(101)-oriented triclinic SbOF₃ surface [P1̄] | ML-r2SCAN+rVV10 | predicted E_g,surf 3.58 eV
monoclinic calcium indium nitride (Ca₃In₂N₄) [C2/c], (101) surface | ML-r2SCAN | predicted E_g,surf 1.03 eV
Ca4MnTiO8 [Cmmm], (010) surface | ML-r2SCAN+U | predicted E_g,surf 2.04 eV
Gd2Mo4O15 [P21/c], (100) surface | ML-r2SCAN | predicted E_g,surf 3.46 eV
(111̄)-oriented monoclinic Mn₃Ti(PO₄)₄ surface [Pm] | ML-r2SCAN | predicted E_g,surf 0.47 eV
InY3O6 [Ia-3], (111) surface | ML-r2SCAN | predicted E_g,surf 2.53 eV
Hf3ZrBi2Sb6O20 [Cmc21], (100) surface | ML-r2SCAN | predicted E_g,surf 2.68 eV
W6AsCl17 [C2], (100) surface | ML-r2SCAN+U+rVV10 | predicted E_g,surf 1.33 eV
tetragonal barium hafnium nitride (BaHfN₂) [P4/nmm], (101) surface | ML-r2SCAN | predicted E_g,surf 1.47 eV
(001)-oriented triclinic Sb₂S₃ surface [P1̄] | ML-r2SCAN+rVV10 | predicted E_g,surf 1.95 eV
monoclinic zinc tantalum oxide (Zn₃Ta₂O₈) [C2/c], (010) surface | ML-r2SCAN | predicted E_g,surf 3.99 eV
tetragonal praseodymium beryllium hafnium oxide (Pr₂Be₂HfO₇) [P4̄2₁m], (101) surface | ML-r2SCAN (remark: 4f levels left out) | predicted E_g,surf 4.22 eV